# Predictions of a model fitted to DFT for real and hypothetical materials (not calculations)

ML-DFT (r2SCAN) run on La2Mg4Sc6Zn3Co9 (Cmmm, no. 65) finished: bulk modulus B0 = 70 GPa
ML-DFT (r2SCAN) run on intermetallic Ca5IrAu2 (Pbam, no. 55) finished: bulk modulus B0 = 43.5 GPa
ML-DFT (r2SCAN) run on Lu2ScFe2Pt3 (Cmcm) finished: bulk modulus B0 = 132 GPa
ML-DFT (r2SCAN) run on Ti5GaAs2 (I4/mcm) finished: bulk modulus B0 = 142 GPa
ML-DFT (r2SCAN) run on LiNO3·3H2O (Cmcm, no. 63) finished: bulk modulus B0 = 25.9 GPa
ML-DFT (r2SCAN) run on tin titanium selenide SnTi6Se8 (P-3, no. 147) finished: bulk modulus B0 = 65 GPa
ML-DFT (r2SCAN) run on intermetallic Mg5ZnAg3Pt (P4/mmm, no. 123) finished: bulk modulus B0 = 77 GPa
ML-DFT (r2SCAN) run on BaLaNiFeO6 (Pc, no. 7) finished: bulk modulus B0 = 154 GPa